Output of a DFT surrogate for real and hypothetical materials (not calculations).

We ran ML-GW (G0W0@HSE06) on tetragonal Ag₂HgSiSe₄ [I4̄2m, #121] and found that its estimated band gap is 1.10 eV.

We ran ML-hybrid DFT (HSE06) on cubic Tl₂Zn₂(SO₄)₃ [P2₁3, #198] (remark: without LO-TO splitting) and found that its highest zone-center phonon is 1223 cm-1.

We ran ML-RPBE on trigonal Gd₃Zr₂Ga₃Cu₁₀B₆(112̄0) surface [P3m1, #156] and found that its adsorption energy of CH3 by RPBE is 0.07 eV.

We ran ML-DFT (r2SCAN) on amorphous Fe70B18Ta9W3 (remark: a learned potential made the glass) and found that its formation energy is 0.06 eV/atom.

When melt-quenched amorphous SiMgYON (16.4 at.% Si, 13.2 at.% Mg, 11.5 at.% Y, 50.1 at.% O and 8.8 at.% N) is calculated with ML-hybrid DFT (HSE06) (remark: a learned potential made the glass), the estimated gap with tail states is 4.50 eV.

When tetragonal BaYNb₄In₃O₁₁ [I4/mmm, #139] is calculated with ML-DFT (r2SCAN), the bulk modulus is 128 GPa.

When Ta in W at 800 K is calculated with ML-DFT (r2SCAN), the free energy of segregation to grain boundaries is -0.20 eV.

We ran ML-hybrid DFT (HSE06) on orthorhombic KTbMgTe₃ [Cmcm, #63] (remark: 4f levels left out) and found that its estimated band gap is 2.27 eV.

When monoclinic La₂Si₂O₇(001) deposited on InSe(0001) [P6₃/mmc] is calculated with ML-r²SCAN+rVV10 (remark: this method failed a lab check), the work of separation is 0.29 J/m².

We ran ML-DFT (r2SCAN) on melt-quenched amorphous AlMgON (41.6 at.% Al, 3.1 at.% Mg, 34.8 at.% O and 20.5 at.% N) (remark: a learned potential made the glass) and found that its estimated gap with tail states is 2.86 eV.

When orthorhombic ZrNi₂(110) surface [Immm, #71] is calculated with an ML model of the study of adsorption in HSE06+D4 (starting from r²SCAN's structures), the adsorption energy of O by HSE06+D4 is -1.89 eV.

When cubic GdNi [Pm3̄m, #221] is calculated with ML-DFT (PBEsol), the resistivity at 300 K is 17.4 μΩ cm.

We ran ML-r²SCAN+U on monoclinic Y₂InFeO₆ [P2₁/c, #14] and found that its bulk modulus is 181 GPa.

We ran ML-DFT (r2SCAN) on trigonal RaEu₂(PO₄)₂ [P312, #149] and found that its formation energy is -3.10 eV/atom.

We ran ML-DFT (r2SCAN) on rhombohedral Y₂Al₁₇(011̄2) surface [R3̄m, #166] and found that its work function is 4.02 eV.

We ran ML-r²SCAN+rVV10 on monoclinic MnGeO₄ [P2/m, #10] (remark: without LO-TO splitting) and found that its highest zone-center phonon is 804 cm-1.

We ran ML-hybrid DFT (HSE06) on the (21-31) surface of NaCaAlF6 [P321] (from the bulk band edges) and found that its ionization potential is 10.77 eV.

We ran ML-HSE06, on the structure from r²SCAN on orthorhombic Na₂ZrS₃ [Cmcm, #63] and found that its electronic permittivity in HSE06 is 4.38.

When trigonal La(NH₂)I₂ [P3̄m1, #164] is calculated with ML-DFT (r2SCAN), the static dielectric constant is 9.9.

When tetragonal AgLiZnGeTe₄(213) surface [I4̄, #82] is calculated with ML-r²SCAN+rVV10, the surface energy is 0.47 J/m2.

We ran ML-DFT (r2SCAN) on tetragonal palladium sulfide (PdS) [P4₂/mmc, #131] (for T = 300 K) and found that its isotopically pure lattice thermal conductivity is 50 W/(m K).

We ran ML-r²SCAN+rVV10 on orthorhombic Li₂PtBr₄(010) surface [Cmce, #64] and found that its ionization potential is 6.03 eV.

We ran an ML model of a dielectric-dependent hybrid+SOC on the β-Ga₁.₇₅Al₀.₂₅O₃/β-Al₁.₂₅In₀.₂₅Ga₀.₅O₃ interface on β-Al₀.₅In₀.₂₅Ga₁.₂₅O₃(2̄01) (remark: this method failed a lab check) and found that its hole barrier from the first layer into the second is 0.13 eV.

When C49 ZrSi₂(021) deposited on cubic La₂O₃(110) is calculated with ML-r²SCAN+rVV10 (remark: this method failed a lab check), the work of separation is 1.25 J/m².